Wherever a method is named below, the value is a machine-learned estimate of what it would give, not a calculation or measurement. Some random noise has been added.

For the binding energy of the complex (positive means attraction) for neutral pair from neutral constituents for Y on Si's site next to interstitial N in zinc-blende SiGe (F-43m, an ordered alloy), the ML-HSE06 value is 2.2 eV.
When Pt on Ge's site next to Sr on Ge's site in zinc-blende SiGe (F-43m, an ordered alloy) is treated with ML-HSE06, the binding energy (positive if they attract) (between neutral defects) is about 0.9 eV.
The neutral-interstitial binding energy that ML-HSE06 assigns to the dopant-decorated vacancy Ge3V in diamond cubic Si (Fd-3m) after capturing an extra Mn atom between lattice sites is 3.3 eV.
For the binding energy (positive if they attract) (between neutral defects) of Bᵢ-Mnᵢ in zinc-blende Si₀.₅Ge₀.₅ (chemically ordered alloy), ML-HSE06 yields 2.4 eV.
Density functional theory with ML-HSE06 puts the total binding energy (neutral cluster relative to all its separate neutral parts, positive if bound) for the dopant-decorated vacancy GeTeV in diamond cubic Si (Fd-3m) at 3.30 eV.
Using ML-HSE06, we find that the binding energy for neutral defects (energy cost of separating the pair) for a zirconium atom occupying a silicon lattice site paired with sulfur at an interstitial site (Zr_Si–Sᵢ) in zincblende Si₀.₅Ge₀.₅ (compositionally ordered alloy) is 1.6 eV.
